According to ML-r2SCAN, Fr$_2$Mo$_2$C$_2$O$_{11}$ (space group Pmm2, No. 25) has a valence-band hole effective mass of 8.5 m_0.

At the ML-r2SCAN level, La$_4$Cu$_4$O$_4$SeS$_3$ (space group P4mm, No. 99) shows a valence-band hole effective mass of 1.08 m_0.

At the ML-r2SCAN level, Mg$_3$ZnSe$_4$ (space group I-42m, No. 121) shows a valence-band hole effective mass of 1.16 m_0.

At the ML-r2SCAN+rVV10 level, LiCaI3 (space group R-3) shows a valence-band hole effective mass of 1.62 m_0.

At the ML-r2SCAN+rVV10 level, Rb$_2$LiBaCl$_5$ (space group Cmc2$_1$, No. 36) shows a valence-band hole effective mass of 6.4 m_0.

According to ML-r2SCAN, FrLaF$_4$ (space group P4/mmm, No. 123) has a valence-band hole effective mass of 4.3 m_0.

At the ML-r2SCAN+rVV10 level, C$_{14}$H$_{16}$FNO$_2$ (space group P2$_1$, No. 4) shows a valence-band hole effective mass of 11.2 m_0.

At the ML-r2SCAN+rVV10 level, Ga$_6$H$_{12}$VN$_3$ (space group R3m, No. 160) shows a valence-band hole effective mass of 5.5 m_0.

At the ML-r2SCAN+U level, Fr3CoO3 (space group P21/m) shows a valence-band hole effective mass of 15.5 m_0.

At the ML-r2SCAN+rVV10 level, CsNbBr6 (space group C2/c) shows a valence-band hole effective mass of 3.2 m_0.

At the ML-r2SCAN+rVV10 level, C$_{12}$H$_{16}$I$_2$CuP$_4$O$_2$ (space group P-1, No. 2) shows a valence-band hole effective mass of 11.5 m_0.

At the ML-r2SCAN level, LiCu$_3$Ge$_2$O$_6$ (space group R-3c, No. 167) shows a valence-band hole effective mass of 3.4 m_0.

At the ML-r2SCAN level, Sr$_{10}$Mn$_3$Cr$_2$Sb$_5$O$_{30}$ (space group P2$_1$/c, No. 14) shows a valence-band hole effective mass of 2.77 m_0.

At the ML-r2SCAN+U level, Mg$_{16}$Ni$_7$MoO$_{27}$ (space group P3$_1$12, No. 151) shows a valence-band hole effective mass of 9.2 m_0.

According to ML-r2SCAN+U, Na$_3$Li$_3$MnV$_2$GeO$_{12}$ (space group P2$_1$/c, No. 14) has a valence-band hole effective mass of 12.9 m_0.

At the ML-r2SCAN level, Bi$_3$TaO$_7$ (space group R-3, No. 148) shows a valence-band hole effective mass of 2.27 m_0.